Estimates, from a fitted model

Columns: ML-estimated Debye θ [K]; ML-estimated bulk modulus B [GPa]; ML-estimated melting point [K]
HfRhSi 341, 193, 2376
Fe2.92Ge0.98Bi0.04Te2 211, 43.2, 1133
Ni0.765Fe0.085V2Se4 267, 80, 1295
CeRh0.99Ir0.01In5 235, 82, 1436
Sr5.6Ca2.4Zn3N8 360, 72, 1433
YCu2Ru2Se2O4 293, 119, 1401
Sr3Rh8C6 362, 158, 1716
LuCeCu4 208, 78, 1116
BaAl9Ni2 (P6/mmm, no. 191) 433, 79, 1374
CoN2 (cobalt pernitride) 712, 230, 1254
Mn0.15Ta0.85 275, 210, 2397
PdPb 168, 86, 965
LaRh1.97Ni0.01Sb2 250, 108, 1734
Gd2As5 258, 69, 1454
KAg 141, 13.8, 600
Zr2CoP 413, 147, 2034